Q: What does ML-r²SCAN+U give for CrCs2F6Na in Fm-3m?
A: The hole mass is 24.9 m_e.

Task: estimate the ML-r²SCAN+U+rVV10 result for Ca3Cl9CsTl2 in R-3m.
Answer: hole mass 3.5 m_e

Q: What does ML-r²SCAN+U give for BiI2LaLi4O12 in P-1?
A: The hole mass is 3.20 m_e.

Q: What does ML-r²SCAN+rVV10 give for ordered Ba0.5Ca0.5O in P63/mmc?
A: The hole mass is 1.61 m_e.

Q: What does ML-r²SCAN, averaged at 300 K, over all directions give for Mg2CdO3 in Immm?
A: The mean hole mass is 1.09 mₑ.

Q: What does ML-r²SCAN+rVV10 give for Br2Cs2I4Ta in C2/m?
A: The hole mass is 8.6 m_e.

Task: estimate the ML-r²SCAN+rVV10 result for Rb2CaCdCl6 in P21/c.
Answer: hole mass 5.8 m_e

Task: estimate the ML-r²SCAN, averaged at 300 K, over all directions result for Cs5Hf2O12P2Rb in P21/c.
Answer: mean hole mass 20.8 mₑ

Task: estimate the ML-r²SCAN+rVV10 result for Au3PdRb3Sb2Sr3 in P21/c.
Answer: hole mass 1.45 m_e

Q: What does ML-r²SCAN+rVV10 give for Br4CeN2Rb2 in C2/m?
A: The hole mass is 5.2 m_e.

Q: What does ML-r²SCAN+rVV10 give for Ba3Br2Cl4H6Se3 in Cmc21?
A: The hole mass is 3.11 m_e.

Q: What does ML-r2SCAN meta-GGA give for O25Ta4Y10 in Pm?
A: The hole mass is 4.2 m_e.

Q: What does ML-r²SCAN+rVV10 give for ClNa in Fm-3m?
A: The hole mass is 2.60 m_e.

Q: What does ML-r2SCAN meta-GGA give for BiMgO2F in P4mm?
A: The hole mass is 1.52 m_e.

Task: estimate the ML-r²SCAN+rVV10 result for Ge8OTe7 in R3m.
Answer: hole mass 0.261 m_e

Task: estimate the ML-r²SCAN+rVV10 result for BeBr3H6NP in Pc.
Answer: hole mass 4.6 m_e